Al2SrTe2Se2 in Cccm, #66, (010) surface by ML-r2SCAN+rVV10 -> surface energy γ 0.41 J/m2
RbC2N7O6 in P-1, #2, at 300 K by ML-r²SCAN -> lattice contribution to thermal conductivity in the isotopically pure limit 0.87 W/mK
film of ZrSi on F-terminated diamond (111) by ML-r2SCAN with HSE06 band edges (remark: this method failed a lab check) -> Schottky barrier Φn 0.60 eV
NbS2/single-layer MoSi2N4 junction by ML-r2SCAN+rVV10 -> unrelaxed work of separation W_sep 0.32 J/m2
rhombohedral AgScO2 (0001)/mullite-type Bi2Al4O9 (100) interface, coincidence cell 2 by ML-r2SCAN+rVV10 with HSE06 band edges -> barrier height for holes going from AgScO2 to Bi2Al4O9 1.08 eV
V2AlLaO8 in P-3m1, #164 by ML-r²SCAN -> estimated band gap 3.54 eV
Cs2LiLuAs2 in Ibam by ML-r²SCAN -> ion-clamped dielectric constant (r²SCAN) 5.80
orthorhombic NiSi (001)/monoclinic PbTi3O7 (001) stack by ML-r2SCAN+rVV10 with HSE06 band edges (remark: this method failed a lab check) -> Schottky barrier Φn 0.61 eV